Estimates for ideal, clean interfaces

compound, method, remark, work of separation [J/m²]
pyrite-type CuS₂(100)/rhombohedral RbLuO₂(0001) junction, ML-estimated r²SCAN+rVV10, this method failed a lab check: work of separation, 0.54
Ia-3 Y2O3(110) on Pnma LaGaO3(001), ML-estimated r²SCAN+rVV10, -, 1.7
Fm-3m BaO(100) on Pnma BaCO3(101), ML-estimated r²SCAN+rVV10, -, 0.61
tetragonal SnO₂(100)/tetragonal LaCuOS(101) junction, ML-estimated r²SCAN+rVV10, -, 1.33
tetragonal Co₂B(110)/B2 YAg(110) junction, ML-estimated r²SCAN+rVV10, -, 3.92
hcp Os(10-11)/rhombohedral CsICl₂(10-11) junction, ML-estimated r²SCAN+rVV10, this method failed a lab check: work of separation, 1.8
fcc Pt(110)/rhombohedral HgIn(01-12) junction, ML-estimated r²SCAN+rVV10, -, 3.36
hexagonal NbB₂(0001)/trigonal Co₂AlSi₂(01-11) junction, ML-estimated r²SCAN+rVV10, -, 4.63